According to ML-DFT-r2SCAN, orthorhombic Ti2TaSi6 [C222, no. 21] has a bulk modulus B of 166 GPa.